Output of a DFT surrogate for possibly hypothetical materials:

1. monoclinic MnY2CuO6 (space group C2/m), (111)-oriented surface: ML-r²SCAN E_vac − E_VBM 5.88 eV
2. tetragonal Sr2AlSb2F (space group P42/mcm), (101)-oriented surface: ML-r2SCAN+rVV10 E_vac − E_VBM 3.89 eV
3. LaAgMo2O8 (space group I-4), (101) surface: ML-r²SCAN E_vac − E_VBM 6.03 eV
4. In2OF4 (space group C2/c), (110) surface: ML-r²SCAN E_vac − E_VBM 8.06 eV